All values below are estimates from a machine-learned model of what the named method would give, not calculations or measurements. Some random noise has been added.

Question: For Be on Mo's site next to Te on S's site in 2H-MoS2 (P63/mmc), what is the binding energy of the complex for neutral defects (energy cost of separating the pair) in surrogate HSE06? Answer: 0.9 eV.
Based on surrogate r2SCAN, the segregation energy (energy change on moving the dopant from inside the semiconductor to its most stable interface site) for the O_i defect at an interface site in the HfO2/Si3Ge(001) stack (remark: an idealized interface; a learned potential made the glass) is estimated at -1.3 eV.
Surrogate r2SCAN predicts the segregation energy (best interface site versus semiconductor bulk, negative values favour pile-up) for an interstitial vanadium atom at the boundary between Si(111) and a film of ErS (remark: an idealized interface) to be -1.57 eV.
Within surrogate HSE06, the binding energy (positive if they attract) (between neutral defects) for a defect pair of P incorporated on the Si sublattice and the vanadium interstitial in zincblende Si₀.₅Ge₀.₅ (an ordered alloy) comes to 0.68 eV.
Note that the surrogate HSE06 capture energy (drop in energy on adding one neutral interstitial to the neutral cluster) for the defect in Ge made by adding the aluminum interstitial to a complex of one vacancy and one Sn on adjoining lattice sites is 4.7 eV.
In the surrogate HSE06 description of the Al-N pair (Al_Si–N_Ge) in zinc-blende Si0.5Ge0.5 (ordered alloy), the pairing energy (neutral pair from neutral constituents, positive = bound) is 2.05 eV.
What does surrogate r2SCAN give for the interfacial dopant segregation energy of the vanadium interstitial at the interface that Si(110) forms with Pt2Si (remark: an idealized interface)? about -1.87 eV.
